Estimates, from a fitted model

# ML-estimated electrical resistivity [μΩ·cm]
GdPbRh2: 37.2
LaRb3: 44.6
AsCHfV: 103
In9La11Rh4: 111
Ge8NaRh7 [No. 186]: 97
As2Eu6Si5: 271
LuOs3Si2: 141
PrNi2B2N [I4/mmm]: 38.2
MgSiTa4: 69
As12PrRh4: 362
DyZn2: 43.3
Na5K3Pb18: 52
Tm3Al9Rh2: 39.6
Sn0.96Al0.04: 24.8
AsBa3Sn: 263
Al0.16Mn1.84B4Ta: 66